Machine-learning estimates, not calculations

Task: estimate the ML-estimated r2SCAN+rVV10 result for P21/c Pd7Se2(001) on P42/mnm SnO2(100) (remark: this method failed a lab check: work of separation).
Answer: W_sep 0.9 J m-2